Machine-learning estimates, not calculations

[ML-estimated r2SCAN+rVV10] Sn(100) [I41/amd] covered by Mo(110) [Im-3m]: work of separation per unit area = 3.26 J m⁻²
[ML-estimated r2SCAN+rVV10] ScPtSb(110) [F-43m] covered by CuAl2(211) [I4/mcm] (remark: this method failed a lab check: work of separation): work of separation per unit area = 2.08 J m⁻²
[ML-estimated r2SCAN+rVV10] AgInSe2(101) [I-42d] covered by TiRu(110) [Pm-3m] (remark: this method failed a lab check: work of separation): work of separation per unit area = 2.39 J m⁻²
[ML-estimated r2SCAN+rVV10] Pm-3n W(100) on F-43m GaAs(100) (remark: this method failed a lab check: work of separation): work of separation per unit area = 3.22 J m⁻²
[ML-estimated r2SCAN+rVV10] NaYS2(10-14) [R-3m] covered by GeO2(100) [P42/mnm]: work of separation per unit area = 0.41 J m⁻²
[ML-estimated r2SCAN+rVV10] La2O3(01-11) [P-3m1] covered by NiSb(0001) [P63/mmc] (remark: this method failed a lab check: work of separation): work of separation per unit area = 1.86 J m⁻²
[ML-estimated r2SCAN+rVV10] CuPN2(101) [I-42d] covered by Nb2B3(010) [Cmcm] (remark: this method failed a lab check: work of separation): work of separation per unit area = 3.41 J m⁻²
[ML-estimated r2SCAN+rVV10] Na(110)/BeO(11−20) (wurtzite structure) interface (remark: this method failed a lab check: a work of adhesion's change between two substrates): interface separation energy = 0.35 J m⁻²
[ML-estimated r2SCAN+rVV10] Au(110) [Fm-3m] covered by NbGe2(10-10) [P6222]: work of separation per unit area = 2.63 J m⁻²
[ML-estimated r2SCAN+rVV10] ScPd3(110) [Pm-3m] covered by SrNb4O6(001) [P4/mmm]: work of separation per unit area = 1.66 J m⁻²
[ML-estimated r2SCAN+rVV10] C(0001) [P63/mmc] covered by Zr5Te4(110) [I4/m]: work of separation per unit area = 0.42 J m⁻²
[ML-estimated r2SCAN+rVV10] TiO(20-1) [C2/m] covered by PdCoO2(01-12) [R-3m]: work of separation per unit area = 3.22 J m⁻²
[ML-estimated r2SCAN+rVV10] InAs(100) [F-43m] covered by NbC(100) [Fm-3m] (remark: this method failed a lab check: work of separation): work of separation per unit area = 1.07 J m⁻²
[ML-estimated r2SCAN+rVV10] NiMnSb(100) [F-43m] covered by Pt(100) [Fm-3m]: work of separation per unit area = 4.41 J m⁻²
[ML-estimated r2SCAN+rVV10] Sc2Se3(001) [Fddd] covered by ZrSi2(021) [Cmcm] (remark: this method failed a lab check: work of separation): work of separation per unit area = 0.95 J m⁻²
[ML-estimated r2SCAN+rVV10] SrHfO3(001) [Pnma] covered by Cu(100) [Fm-3m] (remark: this method failed a lab check: work of separation): work of separation per unit area = 1.19 J m⁻²